Properties predicted by machine learning for real and hypothetical materials (not simulated directly):

Within ML-r2SCAN with HSE06 band edges, YGa2 on 3C-SiC(110) (remark: this method failed a lab check) is found to have an electron barrier of 0.73 eV.

tetragonal Sr₂TiO₄ (001) (space group I4/mmm) (from the bulk band edges) was studied in ML-r2SCAN, where its ionization potential equals 4.04 eV.

Within ML-r2SCAN+rVV10, the (001) surface of Na6YAg6As6 (space group Amm2) is found to have a surface energy of 0.56 J/m2.

Within ML-r2SCAN, a neutral N vacancy in Ca6AlN5 (space group P63/mcm) (N-rich) is found to have a formation energy of 2.09 eV.

Within ML-r2SCAN+rVV10, P-doped HfO₂ glass (14 cation % P) (remark: a learned potential made the glass) is found to have a Young's modulus of 129 GPa.

Within ML-r2SCAN, non-crystalline iron-cobalt-boron (50 at.% Fe, 28 at.% Co and 22 at.% B) (remark: a learned potential made the glass) is found to have a formation energy of 0.00 eV/atom.

Within ML-r2SCAN+rVV10, the R3̄m Sr₃P₂O₈ (0001)/P4̄m2 AlInAs₂ (100) [zincblende (110)] interface (remark: this method failed a lab check) is found to have a work of separation of 0.30 J/m².

Diffusion of interstitial Ti in rhombohedral Mn₃TiO₈ (space group R3̄m) (ion charge: 1, path: the easiest) was studied in ML-r2SCAN on a learned potential's paths, where its migration barrier equals 2.04 eV.